Estimates, from a fitted model

For each compound: ML-estimated average volume per atom [Å³]; ML-estimated enthalpy of formation [eV/atom]
HoNdO3 | 14.6 -3.83
HgBi2Se4 | 28 -0.30
Ca6Lu3TiTl3O17 | 13.4 -2.84
CuH3Ge4IBrO2 | 19.5 -0.62
MgH6S2C2O6 | 11.5 -1.17
Pr5Zr3N9 | 15.5 -1.76
NaHf2CuO5 | 12.2 -2.92
Zr0.9Ti0.1W2O8 | 17.4 -2.60
CeAg0.2GeCu0.8 (Pnma) | 22 -0.66
NbFeH4NO4F | 9.8 -1.56
BaSiPH2O5 | 12.0 -2.51
Cd2KBrF6 | 16.9 -2.16
CrP2O7 | 12.2 -2.36
Al2Ge4Se11 | 27 -0.54
Nd2CuTe2Mo2Se14 (P-1) | 26 -0.69
Cs2W (Pnma) | 51 0.29
Ba16Y4Er33 | 39 -0.04
TbAl3Fe4O12 (R32) | 10.0 -2.63
Ba0.7Ca0.3Si2 | 25 -0.46
Ta2Mn3Ge | 13.9 -0.30
TaBe3H8N2F13 | 10.5 -2.28
Mg2Ni(TaO4)2 (P21/c) | 10.8 -2.85
Al0.5888Pr0.0512Ti5.008Si2.352 | 15.8 -0.70
Li3FeF6 | 10.2 -2.95